Formula & Method & Remark & Valence band lineup (film measured from the substrate) [eV] \\
\hline
Li$_{3}$As(0001) [P6$_{3}$/mmc] grown on GaGeTe(0001) [R$\bar{3}$m] & ML-r2SCAN+rVV10 with HSE06 band edges & - & 0.61 \\
P21/c SrNb2O6(011) on Fm-3m MgO(100) & ML-r2SCAN+rVV10 with HSE06 band edges & - & -0.48 \\
PrNbO$_{4}$(22$\bar{1}$) [C2/c] grown on Si(100) [Fd$\bar{3}$m], coincidence cell 2 & ML-r2SCAN+rVV10 with HSE06 band edges & 4f levels left out & -3.89 \\
P63/mmc MoSe2(0001) on F-43m CdTe(100) & ML-r2SCAN+rVV10 with HSE06 band edges & - & -0.37 \\
CaO(100) [Fm$\bar{3}$m] grown on CuGaS$_{2}$(101) [I$\bar{4}$2d] & ML-r2SCAN+rVV10 with HSE06 band edges & - & -0.80 \\
NaNO$_{3}$(0001) [R$\bar{3}$c] grown on SrZn$_{2}$P$_{2}$(0001) [P$\bar{3}$m1] & ML-r2SCAN+rVV10 with HSE06 band edges & - & -3.77 \\
TiS$_{3}$(10$\bar{1}$) [P2$_{1}$/m] grown on HfZrO$_{4}$(001) [P$\bar{1}$] [baddeleyite (001)] & ML-r2SCAN+rVV10 with HSE06 band edges & - & 2.73 \\
R-3c Al2O3(01-12) on Fddd RuAl2(001), fit 2 & ML-r2SCAN+rVV10 with HSE06 band edges & - & -4.77 \\
TiPtGe(110) [F$\bar{4}$3m] grown on Cu$_{2}$HgSiTe$_{4}$(110) [I$\bar{4}$2m] & ML-r2SCAN+rVV10 with HSE06 band edges & - & 0.00 \\
Sr$_{2}$TiO$_{4}$(110) [I4/mmm] grown on SnSe(100) [Pnma] & ML-r2SCAN+rVV10 with HSE06 band edges & - & -2.55 \\
PbS(111) [Fm$\bar{3}$m] grown on ThO$_{2}$(111) [Fm$\bar{3}$m] & ML-r2SCAN+rVV10 with HSE06 band edges & - & 3.02 \\
MgWO$_{4}$(010) [P2/c] grown on MoSe$_{2}$(0001) [P6$_{3}$/mmc] & ML-r2SCAN+rVV10 with HSE06 band edges & - & -2.53 \\